Machine-learning estimates, not calculations

Within ML-predicted HSE06, Sb on Si's site next to interstitial F in hafnon, HfSiO4 is found to have a binding energy for all-neutral constituents of 4.89 eV.

Hf on Zr's site next to interstitial Cu in monoclinic ZrO2 was studied in ML-predicted HSE06, where its fixed-charge binding energy for Hf_Zr(0) + Cu_i(+3) → Hf_Zr–Cu_i(+3) equals 0.03 eV.

Within surrogate HSE06, the C_Al-V_N complex in wurtzite AlN (remark: shallow levels aren't counted) is found to have a transition level above valence band (-1/-2) of 4.51 eV.

The Be-on-C substitution in the first coordination shell of In occupying one C site in diamond was studied in ML-HSE06, where its binding energy for all-neutral constituents equals 6.07 eV.

Within ML-estimated HSE06, the nearest-neighbour configuration of a single C interstitial and the P-on-O substitution in theta-Al2O3 (remark: shallow levels aren't counted) is found to have a position of the +3/+2 level above the VBM of 1.04 eV.

The Al_Ge-Re_Ge complex in diamond-cubic Ge (space group Fd-3m) was studied in estimated HSE06 (remark: shallow levels aren't counted), where its location of ε(+1/0) above the valence band edge equals 0.47 eV.

Within ML-predicted HSE06, substitutional Si on the W sublattice beside Ca at a W site in 2H-WS2 (space group P63/mmc) is found to have a pair binding energy (Ca_W(-1) + Si_W(-1) → Ca_W–Si_W(-2)) of 0.67 eV.

Within ML-predicted HSE06, a F_i interstitial next to an O_i interstitial in wurtzite GaN (remark: shallow levels aren't counted) is found to have a ε(+1/0) referenced to the valence band edge of 0.78 eV.

Substitutional Sn on the Ga site immediately neighbouring the F_i defect in β-Ga2O3 (space group C2/m) was studied in ML-HSE06 (remark: shallow levels aren't counted), where its (+1/0) level measured from the valence band maximum equals 0.78 eV.

Within ML-predicted hybrid DFT (HSE06), a pair made of an Al atom occupying a Ga lattice site and an interstitial vanadium atom in zincblende GaSb (space group No. 216) (remark: shallow levels aren't counted) is found to have a donor level (0/+) above E_v of 0.63 eV.

Within ML-estimated HSE06, one Cd atom in place of a host Ge atom in the first coordination shell of an extra Cu atom between lattice sites in hexagonal GeO2 (remark: shallow levels aren't counted) is found to have a ε(+1/0) above the valence band maximum of 1.48 eV.

Ca on the Ti sublattice and substitutional S on the O site side by side in rutile (TiO2) was studied in ML-predicted HSE06, where its binding energy with pair and constituents neutral equals 2.43 eV.

The Sn_C-Be_i complex in 3C-SiC was studied in ML-HSE06 (remark: shallow levels aren't counted), where its transition level above valence band (+2/0) equals 2.12 eV.

The Hf_In-Sr_In complex in bixbyite In2O3 was studied in estimated HSE06 (remark: shallow levels aren't counted), where its +1/0 level, VBM-referenced equals 0.34 eV.

Within ML-predicted r2SCAN, vacancy-mediated Sc diffusion in TiN (space group Fm-3m) (rock-salt, on Ti's site, paired with a vacancy of Ti) is found to have a migration barrier of 4 eV.

The Mg_Hf substitutional defect paired with one Se atom in place of a host O atom at nearest-neighbour distance in polar orthorhombic HfO2 was studied in surrogate HSE06 (remark: shallow levels aren't counted), where its +2/0 thermodynamic level (from VBM) equals 1.9 eV.